Estimated by a model fitted to DFT

crystal	method	work of separation [J/m²]
Fm-3m TiC(100) on P63/mmc Lu(0001)	ML-predicted r2SCAN+rVV10	3.16